Estimates, from a fitted model

Columns: ML-estimated bandgap [eV]; ML-estimated relative permittivity
Cd2.75Zn0.25As2 0.29 22
ClSbSe 1.96 49
Cu4Re6S11 0.96 15
Ag2ZnGeSe4 1.61 10
NdO8TbV2 [I4_1/amd] 3.50 11
Ga0.99Al0.01Ta4Se8 0.10 16
F6PtSr 3.41 5.4
Cr2Se6Zn3 1.22 13
Pr1.92Gd0.08O3 4.25 23
Br2Cr2Se [Cmcm] 1.93 8
LaMnAs0.85P0.15O 1.02 19
Mn0.35Fe0.65Br2 4.03 5.9
Pb2Se0.84S1.16 0.30 210
LiSnAsS4 2.09 16
ZnGaAlTe3.85Se0.15 1.87 11
Ag3SCl 1.23 15
SrHf0.93Ti0.07O3 5.06 32
KYSe2 3.27 11
LiIr2Ag3S0.02O5.98 0.79 11
S0.85Mo0.15O2 2.81 7.6
EuSbSe4Tl 0.84 32
Na0.98K0.02H3C2S3 3.48 5.8
Ca2MgMoO6 [I4/m] 2.71 20
Cl4Cs2I2Te 2.05 7.9